Estimated by a model fitted to DFT

Compound & Symmetry & Case & Functional & Remark & Result \\
\hline
3C-SiC & F$\bar{4}$3m, no. 216 & V$_\text{Si}$-Fe$_\text{i}$ & surrogate HSE06 & shallow levels aren't counted & E$_{CBM}$ - E(0/-1) 0.18 eV \\
rhombohedral AlLaO$_3$ & R$\bar{3}$c, no. 167 & Sb$_\text{La}$-H$_\text{i}$ & ML-HSE06 & shallow levels aren't counted & E$_{CBM}$ - E(+3/+1) 2.41 eV \\
Si & - & As$_\text{Si}$-Cu$_\text{i}$ & surrogate HSE06 & shallow levels aren't counted & E$_{CBM}$ - E(+2/+1) 0.57 eV \\
C & Fd-3m & Ga on C's site next to S on C's site & ML-predicted HSE06 & shallow levels aren't counted & E$_{CBM}$ - E(0/-1) 0.82 eV \\
Ge & - & Te$_\text{Ge}$-Cl$_\text{i}$ & ML-estimated HSE06 & shallow levels aren't counted & E$_{CBM}$ - E(+3/+2) 0.68 eV \\
CaF$_2$ & Fm$\bar{3}$m, no. 225 & Y$_\text{Ca}$-V$_\text{F}$ & estimated HSE06 & shallow levels aren't counted & E$_{CBM}$ - E(+1/0) 1.98 eV \\
zircon-type HfSiO$_4$ & - & Mo$_\text{Si}$-O$_\text{Si}$ & ML-estimated HSE06 & shallow levels aren't counted & E$_{CBM}$ - E(-1/-2) 2.89 eV \\
sapphire (Al$_2$O$_3$) & - & Sn$_\text{Al}$-Cu$_\text{i}$ & estimated HSE06 & shallow levels aren't counted & E$_{CBM}$ - E(+3/+2) 5.97 eV \\
cubic Y$_2$O$_3$ & - & B$_\text{Y}$-Se$_\text{O}$ & estimated HSE06 & shallow levels aren't counted & E$_{CBM}$ - E(0/-1) 0.52 eV \\
β-Si$_3$N$_4$ & - & Br$_\text{N}$-Fe$_\text{Si}$ & surrogate HSE06 & shallow levels aren't counted & E$_{CBM}$ - E(-1/-2) 1.27 eV \\
zincblende Si$_{0.5}$Ge$_{0.5}$ & - & H$_\text{Si}$-Be$_\text{i}$, ordered mixed crystal & ML-estimated HSE06 & shallow levels aren't counted & E$_{CBM}$ - E(0/-1) 0.92 eV \\
hexagonal BN & - & H$_\text{i}$-Mn$_\text{i}$ & ML-estimated HSE06 & shallow levels aren't counted & E$_{CBM}$ - E(+1/0) 2.21 eV \\
monoclinic ZrO$_2$ & - & Sr$_\text{Zr}$-W$_\text{Zr}$ & ML-HSE06 & shallow levels aren't counted & E$_{CBM}$ - E(+2/0) 4.33 eV \\
cubic BAs & - & Be$_\text{B}$-Ti$_\text{B}$ & ML-HSE06 & shallow levels aren't counted & E$_{CBM}$ - E(0/-1) 0.31 eV \\
GaAs & - & Cl$_\text{As}$-N$_\text{As}$ & ML-estimated HSE06 & shallow levels aren't counted & E$_{CBM}$ - E(+1/0) 0.44 eV \\
β-Ga$_2$O$_3$ & C2/m, no. 12 & Mo$_\text{Ga}$-Mo$_\text{Ga}$ & surrogate HSE06 & shallow levels aren't counted & E$_{CBM}$ - E(+1/0) 1.11 eV \\
ZrSiO$_4$ & I4$_1$/amd, no. 141 & Ag$_\text{Zr}$-V$_\text{Zr}$ & estimated HSE06 & shallow levels aren't counted & E$_{CBM}$ - E(-1/-2) 4.57 eV \\
wurtzite GaN & P63mc & Ge on Ga's site next to interstitial Li & ML-estimated HSE06 & shallow levels aren't counted & E$_{CBM}$ - E(+2/0) 0.01 eV \\
m-HfO$_2$ & - & N$_\text{O}$-N$_\text{O}$ & surrogate HSE06 & shallow levels aren't counted & E$_{CBM}$ - E(+6/+4) 5.2 eV \\